Surrogate-model predictions

With estimated r2SCAN+rVV10, we obtain for the F-43m CdTe(110)/Fm-3m CrN(100) interface an ideal work of separation of 0.54 J m-2.